Estimates for ideal, clean interfaces

formula & theory & remark & work of separation [J/m²] \\
\hline
Pnma YCuS2(101) on Pnma SrCaGe(001) & estimated r2SCAN+rVV10 & - & 1.09 \\
Fm-3m Au(111) on P4/nmm ThOS(001) & estimated r2SCAN+rVV10 & this method failed a lab check: work of separation & 0.81 \\
Pnma PdSi(101) on I4/mmm WSi2(001) & estimated r2SCAN+rVV10 & - & 2.73 \\
Im-3m Mo(110) on Pnma TiB(001) & estimated r2SCAN+rVV10 & - & 4.54 \\